Estimates, from a fitted model

# ML-estimated fundamental gap [electron volts]; ML-estimated maximum zone-centre phonon frequency [cm⁻¹]; ML-estimated heat of formation [eV/atom]
Ba2 Fe1 S2 Se1 1.1, 345, -1.77
MnTe0.95Se0.05 1.8, 196, -0.56
Cl6K2NaPr0.05Sc0.95 5.2, 326, -2.36
Dy3.2Sm0.8TiSe4O4 0.35, 566, -2.87
RbAuS0.96Te0.04 2.4, 336, -0.79
MgSe0.92As0.08 3.9, 261, -1.44
NbAgSn0.08Ge1.92O7 3.2, 974, -1.96
B3 O7 Rb1 Zn2 4.7, 1403, -2.40
Cl6 Eu1 Mg2 4.0, 317, -2.38
ordered Cs0.5Rb0.5AsSe4 1.9, 314, -0.50
Pt1 S6 Sr3 Zn1 2.0, 370, -1.57
Sb4Cl1.62Br0.38O5 3.0, 678, -1.36
Ni0.37Co0.63Cr2O4 2.6, 689, -2.11
Ge0.4Al0.6N 4.3, 832, -1.04
Gd2 O5 Te2 Zr2 1.6, 615, -3.12
Cl1 F1 Nb1 1.6, 489, -1.99
Sn0.88Cu0.12S2 1.5, 379, -0.45
Cu2CdSn0.6Ge0.4Se4 1.0, 260, -0.42
B12 Ba3 N2 1.8, 1191, -0.60
Fe2 S2 Sc3 Se6 Tl3 0.9, 320, -1.14
Cd1 Sb1 Te1 Zn1 0.9, 188, -0.30
Na2 Sb2 Se6 Sn1 1.4, 236, -0.58
tetragonal Ag2 Ni1 Se4 Sn1 (#82) 0.8, 245, -0.28
Al3 As2 Ge1 1.3, 394, -0.39